Within ML-DFT (r2SCAN), Rb2AgBiF6 (I4/m) is found to have an ε_∞ (r2SCAN) of 2.62.
Within ML-DFT (r2SCAN), Co2GdGeN (Cmcm, orthorhombic) is found to have a shear modulus μ of 83 GPa.
glassy niobium aluminum titanium oxide (Al/(Nb+Al+Ti) = 0.28, Ti/(Nb+Al+Ti) = 0.08) was studied in ML-r2SCAN with HSE06's shift (remark: a learned potential made the glass; this method failed a lab check), where its estimated Tauc optical gap equals 4.25 eV.
amorphous Ta48Er32La20 oxide was studied in ML-r2SCAN+rVV10 (remark: a learned potential made the glass), where its Young's modulus equals 98 GPa.
Within ML-DFT (r2SCAN), CaLi2N (11-20) (P3m1, trigonal) is found to have an E_surf of 0.58 J m-2.
Within ML-r2SCAN+rVV10, glassy Se-Sb-Ge (31 at.% Sb and 11 at.% Ge, balance Se) (remark: a learned potential made the glass) is found to have a ΔE_f of -0.17 eV per atom.
PrMnRhSi2 (I-4m2) was studied in ML-DFT (r2SCAN), where its intraband plasma frequency equals 2.33 eV.
Sr3CdSiWO9 (P-1, triclinic) was studied in ML-hybrid DFT (HSE06), where its static ε_r equals 18.4.
Within ML-r2SCAN+rVV10, AgCP2S6 (2L) (remark: this method failed a lab check) is found to have a work of separation of 0.251 J m-2.
LaAl0.25Lu0.75O3/KNbO3 on Ba0.5Sr0.5TiO3(001) was studied in an ML model of a dielectric-dependent hybrid with spin–orbit coupling (remark: this method failed a lab check), where its CBO (KNbO3 − LaAl0.25Lu0.75O3) equals -3.88 eV.
CuTaSrBaO6 (P-1, triclinic) was studied in ML-r2SCAN+U (remark: without LO-TO splitting), where its highest-frequency Γ mode without LO–TO splitting equals 796 cm^-1.
Within ML-HSE06 with spin–orbit coupling, InAlP (In content 93.75%)/GaAsSb (Sb content 87.5%) on GaAs0.1875Sb0.8125(001) (remark: this method failed a lab check) is found to have a VBO (In0.9375Al0.0625P − GaAs0.125Sb0.875) of -0.89 eV.
YCu2Au4Al (R-3m) was studied in ML-DFT (r2SCAN), where its intraband plasma frequency equals 5.64 eV.
Au6RbCs3S5 (P31m, trigonal) was studied in ML-r2SCAN and r2SCAN+rVV10, where its static ε_r equals 6.7.
Within ML-DFT (r2SCAN), the LaNi3/InGaP2(001) contact is found to have a specific interfacial energy of -1.59 J m-2.
Within ML-RPBE, Ru2C (111) (Pbcn, orthorhombic) is found to have a ΔE_H (RPBE) of -0.49 eV.